formula, symmetry, functional, effective mass of electrons [m0]
C11H10O2, P21, ML-r²SCAN+rVV10, 6.0
O8 P2 Sr1 Th1, "C2, No. 5", ML-r2SCAN, 24.5